ML estimates.

When AgMg2O4 in Fd-3m is calculated with ML-r²SCAN, the first-moment Debye temperature is 663 K.
We ran ML-r²SCAN on La6MgGe2Te14 in P3 and found that its first-moment Debye temperature is 200 K.
When Ba$_{2}$Hf$_{3}$Se$_{8}$ in C2/m is calculated with ML-r2SCAN+rVV10, the first-moment Debye temperature is 238 K.
We ran ML-r²SCAN on Ac$_{2}$Si$_{2}$O$_{7}$ in P2$_{1}$/c and found that its first-moment Debye temperature is 801 K.
When Y$_{5}$Si$_{3}$C in P2/m is calculated with ML-r²SCAN, the first-moment Debye temperature is 399 K.
We ran ML-r²SCAN on barium copper niobate in P$\bar{3}$m1 and found that its first-moment Debye temperature is 560 K.
We ran ML-r2SCAN+U on CaSn3O7 in Pnma and found that its first-moment Debye temperature is 695 K.
When Sc5AlFe3Ge3C2 in I4/m is calculated with ML-r²SCAN, the first-moment Debye temperature is 495 K.
When Er(OH)2Br in P21/m is calculated with ML-r2SCAN+rVV10, the first-moment Debye temperature is 1403 K.
We ran ML-r²SCAN on Sc$_{13}$Zn$_{3}$GaN$_{18}$ in P2$_{1}$/c and found that its first-moment Debye temperature is 700 K.
We ran ML-r²SCAN on Li$_{2}$Cu$_{6}$Sn$_{3}$Te$_{3}$P$_{22}$ in I$\bar{4}$ and found that its first-moment Debye temperature is 463 K.
We ran ML-r2SCAN+rVV10 on CsDyZnTe$_{3}$ in Cmcm and found that its first-moment Debye temperature is 184 K.
We ran ML-r²SCAN on Sc$_{4}$GeBi$_{2}$Se$_{5}$ in P6$_{3}$mc and found that its first-moment Debye temperature is 279 K.
When C3H2O4 in P41212 is calculated with ML-r²SCAN, the first-moment Debye temperature is 1773 K.
We ran ML-r²SCAN on Ca$_{2}$Y$_{2}$Si$_{2}$Ag$_{4}$S$_{11}$ in R$\bar{3}$ and found that its first-moment Debye temperature is 386 K.
When SrBe$_{2}$Sb$_{2}$ in P$\bar{3}$m1 is calculated with ML-r2SCAN+rVV10, the first-moment Debye temperature is 403 K.
When MnIr$_{2}$Pd in Pm$\bar{3}$m is calculated with ML-r²SCAN, the first-moment Debye temperature is 290 K.
When Y$_{3}$In$_{7}$Pt$_{6}$Au$_{3}$ in P4/nmm is calculated with ML-r²SCAN, the first-moment Debye temperature is 200 K.
We ran ML-r²SCAN on La$_{2}$GdSbO$_{6}$ in Amm2 and found that its first-moment Debye temperature is 526 K.
When BeIn$_{2}$Te$_{4}$ in I$\bar{4}$2m is calculated with ML-r²SCAN, the first-moment Debye temperature is 286 K.
We ran ML-r2SCAN+U on FeNbO2F4 in Fmmm and found that its first-moment Debye temperature is 615 K.
We ran ML-r²SCAN on Sc$_{3}$SnN in Pm$\bar{3}$m and found that its first-moment Debye temperature is 461 K.
When TiTaO$_{4}$ in Cm is calculated with ML-r2SCAN+U, the first-moment Debye temperature is 713 K.
We ran ML-r²SCAN on Ba$_{3}$Bi$_{2}$Al$_{2}$O$_{3}$ in R32 and found that its first-moment Debye temperature is 409 K.